ML estimates (not simulated directly).

Ag₂CdSnTe₄ (space group I4̄2m, tetragonal) by ML-GW (G₀W₀@r2SCAN) → predicted band gap 0.5 eV
Sr₃Si₂O₇ (space group P6₃cm, hexagonal), calculated at 300 K by ML-r2SCAN → isotopically pure lattice thermal conductivity 1.5 W/(m K)
BaAg₂ (112) (Imma)/PbTiO₃ (100) (P4mm) interface by ML-r2SCAN+rVV10 with HSE06 band edges (remark: this method failed a lab check) → electron barrier 0.2 eV
NaLaScTaO6 (space group Pc) by ML-LDA (remark: without LO-TO splitting) → highest zone-center phonon 828 cm-1
amorphous Si₀.₁₂Te₀.₁₁S₀.₇₇ by ML-r2SCAN (remark: a learned potential made the glass) → static dielectric constant 6.9
Y₃NS₃ (space group Pnma, orthorhombic), (101) slab, from the bulk band edges by ML-r2SCAN → ionization potential 5.6 eV
Mg₄ZnS₅ (space group R3m, rhombohedral) by ML-r2SCAN+rVV10 → hole mass 1.6 m_e
CuSbOS (space group P4/nmm, tetragonal) by ML-r2SCAN → hole mass 1.0 m_e
SiO₂/HfO₂ (amorphous, oxide dipole layer with Nb/Tc = 75/25) by ML-r2SCAN (remark: a learned potential made the glass; this method failed a lab check; the HfO2 is largely crystalline) → threshold shift -0.29 V
Al2FeCo2Pt4 (space group Fmmm) by ML-r2SCAN, quasi-harmonic to first order → mean linear thermal expansion at 300 K by r2SCAN 10 10⁻⁶/K
FCr₄Zn (space group F4̄3m, cubic), (111) slab by ML-r2SCAN → adsorption energy of H by r2SCAN -0.8 eV
CuFe₂Ti₃O₁₂ (space group P1̄, triclinic), (100) slab by an ML model of the study of adsorption in HSE06+D4 (starting from r2SCAN's structures) → adsorption energy of S by HSE06+D4 0.1 eV
Mn₃Ge₂O₁₀ (space group C2/m, monoclinic) by ML-r2SCAN → electron effective mass 2.0 m_e
amorphous Fe₀.₆₉W₀.₁₇B₀.₁₄ by ML-r2SCAN (remark: a learned potential made the glass; the modulus is about 15% above a fully relaxed glass's) → Young's modulus 175 GPa
Zn₀.₈₇₅Cd₀.₁₂₅S₀.₆₂₅Te₀.₃₇₅/Al₀.₉₃₇₅Ga₀.₀₆₂₅As₀.₃₇₅P₀.₆₂₅ interface on InAs(001) by ML-HSE06 + SOC (remark: this method failed a lab check) → hole barrier from the first layer into the second 0.0 eV
Gd₃Y₅O₁₂ (space group P1, triclinic) by ML-r2SCAN → electron effective mass 0.6 m_e
film of Pt₃Sn (111) on SrMoO₃ (110) (cubic perovskite type) by ML-r2SCAN+rVV10 (remark: this method failed a lab check) → work of separation 1.7 J/m²
Ga₂GeO (space group I4̄2d, tetragonal), (001) slab by ML-r2SCAN → surface energy 0.6 J/m2
La₃Nb₃N₈ (space group Pc, monoclinic), (111̄) slab by ML-r2SCAN → surface energy 1.3 J/m2
Au (space group Fm-3m), dilute Al solute by ML-r2SCAN → heat of solution from its element -0.8 eV
ZrO2 (space group Pca21), Ni on Zr's site by ML-r2SCAN with HSE06 band edges (remark: further charges may be stable) → transition level above valence band (0/-1) 1.4 eV
Nb₄AlC₂ (space group P6₃/mmc, hexagonal), (101̄1) slab by ML-LDA → work function 4.2 eV
VPd₃ contact to AlGaN₂ (0001) by ML-r2SCAN → interface energy 1.4 J/m²
amorphous Si–As–Te (10 at.% Si, 10 at.% As and 80 at.% Te) by an ML model of a learned potential → density 5.3 g/cm³